At the ML-r²SCAN+U level, Mg$_{6}$MnS$_{8}$ (Fm-3m) shows a vibrational free energy F$_{vib}$ at T = 1000 K of -295 meV atom⁻¹.

At the ML-r²SCAN+U level, La$_{3}$GeS$_{6}$ (P1) shows a vibrational free energy F$_{vib}$ at T = 1000 K of -386 meV atom⁻¹.